Properties predicted by machine learning for materials that may not exist (not calculations).

## tetragonal Ga2GeTe (#122), Te-on-Ga antisite
ML-HSE06 hybrid DFT results
remark: further charges may be stable
acceptor level (-/0) below Ec: 0.60 eV

## rhombohedral Y3ScO6 (#148), Cl at the O position
ML-HSE06 hybrid DFT results
remark: further charges may be stable
acceptor level (-/0) below Ec: 0.53 eV